Predictions of a model fitted to DFT

At the ML-r2SCAN and HSE06 level, Zn₃ScN₃ in R3m, #160 shows a high-frequency dielectric constant of 6.87. According to ML-DFT-r2SCAN, Gd3GaO6 in R-3 has an orientation-averaged linear expansion coefficient α(300 K) of 7.4 ×10⁻⁶ K⁻¹. According to ML-r2SCAN with hybrid band edges, the amorphous Y₀.₉Ta₀.₁O₁.₆/GaN heterojunction (remark: a learned potential made the glass; this method failed a lab check) has a CBM of the insulator relative to the semiconductor of 1.49 eV. At the ML-r2SCAN+rVV10 level, NaTi(SiO₃)(AsO₄) in P2₁, #4 shows a formation energy per atom of -2.52 eV/atom. At the ML-r2SCAN+U level, Ag₄WO₅ in P42₁2, #90 shows an effective mass of a hole (m*_h) of 2.61 m_0. According to ML-r2SCAN+rVV10 with HSE06 band edges, a substitutional I impurity at the Se site in GeAsSe in C2/m, #12 (remark: further charges may be stable) has a (0/+1) defect level above the top of the valence band of 0.74 eV. According to an ML model of a dielectric-dependent hybrid + SOC, β-AlIn0.5Ga0.5O3/β-Al0.75In0.5Ga0.75O3 on β-Al0.25Ga1.75O3(010) (remark: this method failed a lab check) has a VBM of the first layer relative to the second layer of -0.09 eV. According to ML-DFT-r2SCAN, Pd₅P₂(111) in C2/c, #15 has a work function Φ of 4.71 eV. According to ML-r2SCAN+rVV10 with HSE06 band edges, Bi(0001) on BN(0001) (layered boron nitride structure) has an electron barrier height of 2.93 eV. At the ML-DFT-r2SCAN level, TiPd₃ in Pmmn, #59 shows a formation energy per atom of -0.63 eV/atom. At the ML-DFT-r2SCAN level, a film of TlSb on amorphous ZrO₂ (remark: a learned potential made the glass; this method failed a lab check) shows a WF_eff of 4.19 eV. At the ML model of the study of adsorption in HSE06+D4 (starting from r2SCAN's structures) level, LaPt₃Ge(112) in Cmcm, #63 shows an E_ads of OH (HSE06+D4) of -0.70 eV. According to ML-DFT-r2SCAN, a film of crystalline NbTa on amorphous ZrO₂ (remark: a learned potential made the glass; this method failed a lab check) has a WF_eff of 3.63 eV. At the ML-r2SCAN+rVV10 level, bilayer TaSe₄S (remark: this method failed a lab check) shows an ideal work of separation of 0.310 J/m^2. At the ML model of a dielectric-dependent hybrid + SOC level, the β-In₀.₂₅Ga₁.₇₅O₃/β-Al₀.₂₅In₀.₂₅Ga₁.₅O₃ heterojunction on β-Al₀.₅Ga₁.₅O₃(010) (remark: this method failed a lab check) shows a CBM of the second layer relative to the first layer of 0.23 eV. At the ML-DFT-r2SCAN level, a neutral vacancy on the O sublattice in Ba₃(PO₄)F₃ in R3, #146 (oxygen-rich environment) shows an energy of formation of 4.99 eV. At the ML-r2SCAN+D3 level, amorphous Ge₇Se₇₀S₂₃ (at.%) (remark: a learned potential made the glass) shows an energy of formation of 0.02 eV/atom. At the ML-r2SCAN, quasi-harmonic to first order level, Y₆N₄FeTe in Cmcm, #63 shows a direction-averaged linear expansion coefficient α_L(300 K) computed with the r2SCAN functional of 9.2 ×10⁻⁶ K⁻¹. According to ML-r2SCAN+U+rVV10, SbFe₂(GeO₃)₂(OH)·H₂O in P1̄, #2 has an effective mass of a hole (m*_h) of 17.7 m_0. According to ML-DFT-r2SCAN, LaAu₂Zn₄ in P4₂/mnm, #136 has a shear modulus G of 23.4 GPa. At the ML-r2SCAN+rVV10 with HSE06 band edges level, Sb (0001)/single-layer GeS (remark: this method failed a lab check) shows an electron barrier height of 1.16 eV. At the ML-DFT-r2SCAN level, In and Ca on each other's sites in CaAlIn in P-62m (charge: 0) shows a site-exchange energy for two neighboring atoms of 1.77 eV. According to ML-DFT-HSE06, LuYMgS₄ in Imma, #74 has an estimated electronic band gap of 2.88 eV. At the ML-r2SCAN+rVV10 level, Sr₃Si₂P₄(111) in C2/c, #15 shows an ionization energy of 3.72 eV. According to ML-DFT-r2SCAN, Pr₄Ag₁₂Te₃Se₉ in P2/m, #10 has an ε_elec from r2SCAN of 9.8. At the ML-DFT-r2SCAN level, NiGa in contact with c-BN (110) shows a γ_int of 3.67 J/m^2. According to ML-DFT-r2SCAN, Hf₅Nb₃V₃Ge₅ in P4₂/mmc, #131 has a bulk modulus of 155 GPa. According to ML-r2SCAN+rVV10, a BaAgSb (0001)/Ge (110) junction, fit 2 (remark: this method failed a lab check) has a work of separation W_sep of 0.84 J/m^2. According to ML-r2SCAN+U, Ra₃Ta(PO₄)₂ in P3̄m1, #164 has an effective mass of a hole (m*_h) of 2.52 m_0. At the ML-DFT-r2SCAN level, Y₁₅Al₃Co₆Au₂(021) in Cmcm, #63 shows a work function Φ of 3.13 eV. According to ML-DFT-r2SCAN, MgTiZnSnO₆(022̄7) in R3, #146 has a specific surface energy of 1.36 J/m^2. At the ML-r2SCAN+rVV10 level, Rb₃Re₂B₄S₂Cl₂₃ in P3m1, #156 shows a m_e* of 15.3 m_0.